ML-DFT (r2SCAN) predicts that HfTiNbAu in P4mm has an intrinsic resistivity at 300 K of 31 μΩ-cm.
ML-DFT (r2SCAN) predicts that Fe2Co2Re6Pt8Rh in C2/m has an estimated band-gap energy of 0.0 eV.
ML-hybrid DFT (HSE06) gives an I-on-O substitution in calcium molybdate in I4₁/a, #88 (remark: further charges may be stable) a (1+/0) donor level above the valence band of 3.3 eV.
ML-DFT (r2SCAN) predicts that La3Rh7Mn2 in R-3m has a plasma frequency of 2.5 eV.
ML-r2SCAN+rVV10 predicts that P-1 In4Sn3O12(001) on P63/mmc Re(0001) (remark: this method failed a lab check) has a W_sep of 2.7 J/m².
ML-r2SCAN+rVV10 predicts that Sr₃Au₁₁ in Immm, #71 has a bulk modulus K of 91 GPa.
ML-DFT (r2SCAN) gives a crystalline Ti₃Nb gate on HfO₂, with 4.5 O/nm² at the interface (remark: a learned potential made the glass; this method failed a lab check) an EWF of 3.7 eV.
ML-DFT (r2SCAN) predicts that CuNi₅SnPt₇ in P4/m, #83 has an intrinsic resistivity at 300 K of 12 μΩ-cm.